Surrogate-model predictions

compound, case, theory, remark, result
monoclinic HfO2, Re at a site normally held by Hf next to the C-on-O substitution, surrogate HSE06, shallow levels aren't counted, -2/-3 transition level relative to the CBM (downward) 0.32 eV
anatase TiO2, interstitial Li as a nearest neighbour of one B atom in place of a host Ti atom, ML-HSE06, shallow levels aren't counted, E_C − ε(+1/0) 2.81 eV